Surrogate-model predictions

{"formula": "4H-SiC", "sg": "P63mc", "case": "vanadium (V, which isn't a vacancy) on Si's site next to interstitial Fe", "xc": "ML-predicted DFT-HSE06", "remark": "shallow levels aren't counted", "transition level above valence band (0/-1) [eV]": 2.71}